Values estimated by a neural network for possibly hypothetical materials (not calculations).

With an ML model of a dielectric-dependent hybrid with spin–orbit coupling, we obtain for PbZr0.25Ge0.75O3/LaSc0.75In0.25O3 on PbSnO3(001) (remark: this method failed a lab check) a CBO (second layer − the first layer) of 2.62 eV.
Calculations on the (201) surface of Y3Ga4Al7 (C2) with ML-r²SCAN yield a work function φ of 4.03 eV.
With ML-r2SCAN+rVV10 with HSE06 band edges, we obtain for hexagonal SrIn₂P₂(0001) covered by cubic SrTl(110) (remark: this method failed a lab check) a φBn of 0.89 eV.
With an ML model of a dielectric-dependent hybrid with spin–orbit coupling, we obtain for LaAl0.5Lu0.5O3/Ba0.5Pb0.5SnO3 on KTaO3(001) (remark: this method failed a lab check) a VBO (first layer − the second layer) of 0.20 eV.
Calculations on substitutional fluorine on the sulfur site (F(S)) in P-phase copper(I) tetrathiomolybdate (at the chemical potential limit most favorable to the defect) with ML-r2SCAN+rVV10 with HSE06 band edges (remark: further charges may be stable) yield an E_form (EF at midgap) of 1.49 eV.
Calculations on BaSn2Cl8 (P1) with ML-r2SCAN+rVV10 yield a bulk modulus B0 of 12.1 GPa.
Calculations on the In₀.₅Al₀.₅As₀.₅₆₂₅Sb₀.₄₃₇₅/Al₀.₆₈₇₅Ga₀.₃₁₂₅As₀.₅₆₂₅P₀.₄₃₇₅ interface, strained to InAs (110) with ML-HSE06 with spin–orbit coupling (remark: this method failed a lab check) yield a CBO (second layer − the first layer) of -0.31 eV.
Calculations on a NiAl(110) coating on GaPO₄(011̄2) with ML-r2SCAN+rVV10 (remark: this method failed a lab check) yield a separation work of 0.89 J/m².
With ML-r2SCAN+rVV10 with HSE06 band edges, we obtain for rhombohedral RbYS₂(101̄4) covered by fcc Cu(111) (remark: this method failed a lab check) a φBn of 0.78 eV.
With ML-HSE06, we obtain for Bi2SiSe4 (R-3m) a high-frequency relative permittivity of 19.4.
Calculations on a TiAl contact to Ge(111) with ML-r2SCAN with HSE06 band edges (remark: this method failed a lab check) yield a φBn of 0.49 eV.
Calculations on the (107) surface of Cr5Ni3IrRh3 (Immm) with an ML model of the study of adsorption in HSE06 (starting from r2SCAN+rVV10's structures) yield an adsorption energy E_ads of CO calculated with the HSE06 hybrid functional of -2.26 eV.
With ML-r2SCAN+rVV10, we obtain for the A15 Nb₃Au(110)/monoclinic As₂Te₃(001) interface (remark: this method failed a lab check) an ideal work of separation (W_sep) of 3.51 J/m².
With ML-r²SCAN, we obtain for Ca₃Nb₄Al₉Zn₄Fe₅ (I4̄m2) an electrical resistivity at 300 K of 81 micro-ohm cm.
With ML-r²SCAN, we obtain for WPt₈Zn₂ (001) (C2/m) a surface energy per unit area of 1.55 J/m².
Calculations on the HfTe₂–single-layer SnSe₂ interface with ML-r2SCAN+rVV10 yield an unrelaxed work of separation W_sep of 0.22 J/m².